Formula & Functional & Remark & E [GPa] \\
\hline
Si21.6P6Ga5.7O66.7 glass & ML-r²SCAN+rVV10 & a learned potential made the glass & 60 \\
GeTeS glass (atomic ratio Ge:Te:S = 23:15:62) & ML-r²SCAN+rVV10 & a learned potential made the glass & 14.1 \\